Task: estimate the ML-r2SCAN+U and HSE06 result for ZnCu$_{4}$O$_{5}$ (zinc copper oxide) (space group P2$_{1}$/m).
Answer: highest polar longitudinal frequency 658 cm-1

Task: estimate the ML-DFT-r2SCAN result for ScAu3Zn2 (space group P6/mmm).
Answer: daylight through a 10 nm film 35.0 %

Q: What does ML-r2SCAN+U give for Ni4TiO6 (space group Pmma)?
A: The lead of parallel spins over the best other order is -88 meV per magnetic atom.

Task: estimate the ML-DFT-r2SCAN result for Sr2PdIn7 (space group P-4m2).
Answer: longitudinal sound speed 3.15 km/s

Task: estimate the ML-r2SCAN+rVV10 result for Co$_{2}$CrTa$_{4}$Se$_{12}$ (cobalt chromium tantalum selenide) (space group C2/m).
Answer: resistivity times mean free path along worst axis 406 ×10⁻¹⁶ Ω m²

Task: estimate the ML-DFT-r2SCAN result for Hf$_{2}$LiSn intermetallic (space group P2$_{1}$/m).
Answer: cohesive energy with spin-orbit coupling 4.43 eV/atom

Q: What does ML-r2SCAN+rVV10 shifted to the HSE06 gap give for BaLa2Se4 (space group I-42d)?
A: The refractive index at 589 nm is 2.95.

Task: estimate the ML-r2SCAN+rVV10 result for SbSrBi4 (space group P42/nmc).
Answer: rms Fermi velocity 8.2 ×10⁵ m/s

Q: What does ML-DFT-r2SCAN give for Pd$_{2}$PtBi$_{2}$ intermetallic (space group R$\bar{3}$m)?
A: The resistivity times mean free path is 11.5 ×10⁻¹⁶ Ω m².

Q: What does ML-DFT-r2SCAN give for SrLaGa$_{2}$AgS$_{6}$ (space group P$\bar{3}$m1)?
A: The mean phonon frequency is 180 cm-1.

Q: What does ML-r2SCAN+rVV10 with HSE06 band edges give for α-Ti$_{3}$SiC$_{2}$(0001) deposited on monoclinic HfO$_{2}$(10$\bar{1}$) (remark: this method failed a lab check)?
A: The hole barrier is 4.65 eV.

Q: What does ML-r2SCAN shifted to the HSE06 gap give for TlMnAs$_{3}$S$_{6}$ (space group F222)?
A: The onset of direct absorption at 10 per μm is 3.05 eV.